1. Cd9Te7Se2 in Cmc21: ML-r²SCAN+rVV10 volume per atom 33.2 A^3/atom
2. Li2ZnTe2 in P-1: ML-r²SCAN+rVV10 volume per atom 25.4 A^3/atom